## AlGaN2(000-1) contacted by Ni3B
ML-r²SCAN with HSE06 band edges results
remark: this method failed a lab check
Schottky barrier to the conduction band: 1.81 eV

## GaAs(110) contacted by TaPt2
ML-r²SCAN with HSE06 band edges results
remark: this method failed a lab check
Schottky barrier to the conduction band: 0.59 eV

## TaSn2 on AlN(000-1)
ML-r²SCAN with HSE06 band edges results
remark: this method failed a lab check
Schottky barrier to the conduction band: 2.92 eV

## BP(001) contacted by VIr
ML-r²SCAN with HSE06 band edges results
remark: this method failed a lab check
Schottky barrier to the conduction band: 1.15 eV

## Pd2Ga on H-terminated diamond(111)
ML-r²SCAN with HSE06 band edges results
remark: this method failed a lab check
Schottky barrier to the conduction band: 4.77 eV

## InAs(110) contacted by V5Si3
ML-r²SCAN with HSE06 band edges results
remark: this method failed a lab check
Schottky barrier to the conduction band: -0.49 eV

## InGaP2(110) contacted by Ru2P
ML-r²SCAN with HSE06 band edges results
remark: this method failed a lab check
Schottky barrier to the conduction band: 0.70 eV

## LaRh3 on InGaAs2(001)
ML-r²SCAN with HSE06 band edges results
remark: this method failed a lab check
Schottky barrier to the conduction band: -0.25 eV

## GaN(0001) contacted by YAu
ML-r²SCAN with HSE06 band edges results
remark: this method failed a lab check
Schottky barrier to the conduction band: 1.12 eV

## Nb6C5 on Ge(110)
ML-r²SCAN with HSE06 band edges results
remark: this method failed a lab check
Schottky barrier to the conduction band: 0.48 eV

## 4H-SiC(000-1) contacted by Zr2Pd
ML-r²SCAN with HSE06 band edges results
remark: this method failed a lab check
Schottky barrier to the conduction band: 1.21 eV

## CuAl on ZnO(000-1)
ML-r²SCAN with HSE06 band edges results
remark: this method failed a lab check
Schottky barrier to the conduction band: -0.08 eV

## Hf5Si3 on AlN(000-1)
ML-r²SCAN with HSE06 band edges results
remark: this method failed a lab check
Schottky barrier to the conduction band: 2.43 eV

## 3C-SiC(001) contacted by La5Si3
ML-r²SCAN with HSE06 band edges results
remark: this method failed a lab check
Schottky barrier to the conduction band: 0.42 eV

## NiBi2 on c-BN(110)
ML-r²SCAN with HSE06 band edges results
remark: this method failed a lab check
Schottky barrier to the conduction band: 2.32 eV

## α-Ga2O3(11-20) contacted by VIr3
ML-r²SCAN with HSE06 band edges results
remark: this method failed a lab check
Schottky barrier to the conduction band: 0.97 eV

## ScNiSi on BAs(001)
ML-r²SCAN with HSE06 band edges results
remark: this method failed a lab check
Schottky barrier to the conduction band: 1.15 eV

## 3C-SiC(110) contacted by CuAl
ML-r²SCAN with HSE06 band edges results
remark: this method failed a lab check
Schottky barrier to the conduction band: 0.73 eV

## ZnO(000-1) contacted by IrSi
ML-r²SCAN with HSE06 band edges results
remark: this method failed a lab check
Schottky barrier to the conduction band: 0.21 eV

## AlN(10-10) contacted by CoSi
ML-r²SCAN with HSE06 band edges results
remark: this method failed a lab check
Schottky barrier to the conduction band: 2.52 eV

## LaPt2 on InP(001)
ML-r²SCAN with HSE06 band edges results
remark: this method failed a lab check
Schottky barrier to the conduction band: 0.11 eV

## GaN(0001) contacted by Ir
ML-r²SCAN with HSE06 band edges results
remark: this method failed a lab check
Schottky barrier to the conduction band: 1.99 eV

## BAs(001) contacted by Ti2Cu3
ML-r²SCAN with HSE06 band edges results
remark: this method failed a lab check
Schottky barrier to the conduction band: 1.05 eV

## Sc5Si3 on Si(001), with segregated Er
ML-r²SCAN with HSE06 band edges results
remark: this method failed a lab check; 4f levels left out
Schottky barrier to the conduction band: 0.13 eV